Surrogate-model predictions

Calculations on Ge on Si's site next to interstitial Cl in diamond cubic Si (space group Fd-3m) with ML-HSE yield a binding energy (positive if they attract) (Fermi level at the valence band's top) of -0.05 eV.